Estimates for ideal, clean interfaces

surrogate r2SCAN+rVV10 run on SrRuO3(010) on a PbI2(0001) substrate (remark: this method failed a lab check: work of separation) finished: work of separation = 0.52 J/m²
surrogate r2SCAN+rVV10 run on Os(0001) on Mo-ended Mo3Si(001) (A15 type) (remark: this method has passed no lab check, and failed one on pairs that react) finished: work of separation = 4.39 J/m²
surrogate r2SCAN+rVV10 run on P-4m2 AlGaAs2(001) [zincblende (100)] on Fm-3m RbF(100) finished: work of separation = 0.55 J/m²
surrogate r2SCAN+rVV10 run on PtSi(100) on a Ru2B3(10-12) substrate finished: work of separation = 3.4 J/m²
surrogate r2SCAN+rVV10 run on MoSi2(110) on a Sc2C(01-11) substrate finished: work of separation = 2.81 J/m²
surrogate r2SCAN+rVV10 run on P6/mmm SrAg5(0001) on Cm ScAl3N4(010) [wurtzite (11-20)] (remark: this method failed a lab check: work of separation) finished: work of separation = 1.25 J/m²
surrogate r2SCAN+rVV10 run on Pnma Ni2Si(001) on P3121 GeO2(10-11) (remark: this method failed a lab check: work of separation) finished: work of separation = 1.99 J/m²
surrogate r2SCAN+rVV10 run on Ti(0001) on Ta2O5(100) (B-type pentoxide type) (remark: this method failed a lab check: a work of adhesion's change between two substrates) finished: work of separation = 3.37 J/m²
surrogate r2SCAN+rVV10 run on P63/mmc Zn(0001) on Immm LiC(101) (remark: this method failed a lab check: work of separation) finished: work of separation = 0.45 J/m²
surrogate r2SCAN+rVV10 run on YB12(100) on a Pd4S(001) substrate finished: work of separation = 3.94 J/m²
surrogate r2SCAN+rVV10 run on Ta2C(10-10) on a MoC(10-10) substrate finished: work of separation = 6.17 J/m²
surrogate r2SCAN+rVV10 run on RuO2(110) on a BiAlO3(11-20) substrate (remark: this method failed a lab check: work of separation) finished: work of separation = 1.09 J/m²
surrogate r2SCAN+rVV10 run on LaRh(010) on a Ba3Nb2O8(01-12) substrate (remark: this method failed a lab check: work of separation) finished: work of separation = 0.84 J/m²
surrogate r2SCAN+rVV10 run on P63/mmc Tl(0001) on R-3 MnTiO3(0001) (remark: this method failed a lab check: work of separation) finished: work of separation = 0.8 J/m²
surrogate r2SCAN+rVV10 run on Si(110) on a K3AuO(110) substrate finished: work of separation = 0.83 J/m²
surrogate r2SCAN+rVV10 run on SnO2(100) on a MgSb2O6(001) substrate finished: work of separation = 1.34 J/m²
surrogate r2SCAN+rVV10 run on NbRh3(100) on a SnO(001) substrate (remark: this method failed a lab check: work of separation) finished: work of separation = 2.49 J/m²
surrogate r2SCAN+rVV10 run on VTc(100) on an YB2(10-11) substrate finished: work of separation = 4.39 J/m²
surrogate r2SCAN+rVV10 run on P63/mmc Zr3Al3C5(0001) on P2/c ZnWO4(110) (remark: this method failed a lab check: work of separation) finished: work of separation = 2.7 J/m²
surrogate r2SCAN+rVV10 run on HfB12(100) on a MoGe2(101) substrate finished: work of separation = 2.89 J/m²
surrogate r2SCAN+rVV10 run on Ta2C(10-10) on a W2C(010) substrate finished: work of separation = 5.79 J/m²
surrogate r2SCAN+rVV10 run on Zr3AlN(010) on a TmOI(001) substrate (remark: this method failed a lab check: work of separation) finished: work of separation = 1.07 J/m²
surrogate r2SCAN+rVV10 run on Co2FeAl(100) on a Ni3Sn4(001) substrate finished: work of separation = 4.02 J/m²
surrogate r2SCAN+rVV10 run on ZrN(100) on a ScSe(100) substrate finished: work of separation = 0.83 J/m²
surrogate r2SCAN+rVV10 run on Ca3Ti2O7(100) on a KMgH3(100) substrate finished: work of separation = 0.47 J/m²
surrogate r2SCAN+rVV10 run on Mg(10-11) on a NdSe(100) substrate finished: work of separation = 0.93 J/m²
surrogate r2SCAN+rVV10 run on LaSe(100) on a Hf3Te2(001) substrate finished: work of separation = 0.82 J/m²
surrogate r2SCAN+rVV10 run on Na(110) on IrO2(100) (rutile structure) (remark: this method has passed no lab check, and failed one on pairs that react) finished: work of separation = 2.31 J/m²
surrogate r2SCAN+rVV10 run on P6/mmm TaB2(10-12) on F-43m GaSb(110) (remark: this method failed a lab check: work of separation) finished: work of separation = 1.81 J/m²
surrogate r2SCAN+rVV10 run on ZrRu(110) on a Ba2ZrO4(001) substrate (remark: this method failed a lab check: work of separation) finished: work of separation = 1.22 J/m²
surrogate r2SCAN+rVV10 run on Cu(110) on a cubic ZnS(111)A substrate (remark: this method failed a lab check: work of separation) finished: work of separation = 1.39 J/m²
surrogate r2SCAN+rVV10 run on Pd2Si(11-21) on a VRh3(111) substrate finished: work of separation = 4.05 J/m²